Al2Ge3Se6 shows an ML-estimated electron affinity of around 3.74 eV.